# Surrogate-model predictions for possibly hypothetical materials (not first-principles results)

With ML-GW (G₀W₀@r²SCAN), we obtain for Ag2MgZn3Ge2S8 (P1) an estimated band gap of 2.6 eV.
Calculations on NaAc2WO6 (R-3) with ML-DFT-HSE06 yield an estimated band gap of 1.6 eV.
With ML-DFT-HSE06, we obtain for LiTlReF6 (P-31c) an estimated band gap of 3.9 eV.
Calculations on Ba3Bi2F12 (Pn-3m) with ML-DFT-HSE06 yield an estimated band gap of 6.3 eV.
With ML-DFT-HSE06, we obtain for CeCoO3 (Cmcm) an estimated band gap of 2.2 eV.
Calculations on Y10Ga14NiPdRh14 (Cm) with ML-DFT-HSE06 yield an estimated band gap of 0.0 eV.
With ML-G0W0 with spin-orbit coupling, we obtain for Ga7BiTe20 (P-1) an estimated band gap of 1.2 eV.
With ML-DD-RSH-CAM with spin-orbit coupling, we obtain for LaVO4 (I41/a) an estimated band gap of 6.0 eV.
Calculations on YLu2NbO7 (Pccn) with ML-DD-r²SCANH with spin-orbit coupling yield an estimated band gap of 5.4 eV.
Calculations on Zn3WN4 (Pmn21) with ML-DD-RSH-CAM with spin-orbit coupling yield an estimated band gap of 4.2 eV.
Calculations on TiNbO4 (Pnc2) with ML-DFT-HSE06 yield an estimated band gap of 1.2 eV.
Calculations on TiPdV2O8 (P-3m1) with ML-DFT-HSE06 yield an estimated band gap of 2.6 eV.